# Approximate values from a learned model for possibly hypothetical materials (not calculations)

Calculations on HgZn3S4 (#215) with ML-r2SCAN+rVV10 yield an electron effective mass of 0.18 electron masses.
With ML-DFT-r2SCAN, we obtain for Cs3Y(BO3)2 (#164) an electron effective mass of 0.6 electron masses.
Calculations on K4P2O6·4H2O (P21/c) with ML-r2SCAN+rVV10 yield an electron effective mass of 0.6 electron masses.
With ML-DFT-r2SCAN, we obtain for Rb3Cu3As2 (#166) an electron effective mass of 0.4 electron masses.
With ML-r2SCAN+U, we obtain for Ba6BeCo5Si6O24 (#1) an electron effective mass of 4 electron masses.
With ML-DFT-r2SCAN, we obtain for CaHgSnO4 (#64) an electron effective mass of 0.3 electron masses.
Calculations on Cs2ScInI6 (#148) with ML-r2SCAN+rVV10 yield an electron effective mass of 1.8 electron masses.
With ML-r2SCAN+rVV10, we obtain for Rb4Au2BrCl (#10) an electron effective mass of 0.5 electron masses.